Machine-learning estimates, not calculations

* baddeleyite-type HfO2, Ca substituting for Hf and the C_i defect on neighbouring sites: ML-estimated HSE06 (remark: shallow levels aren't counted) -3/-4 ionization level above the VBM 4.26 eV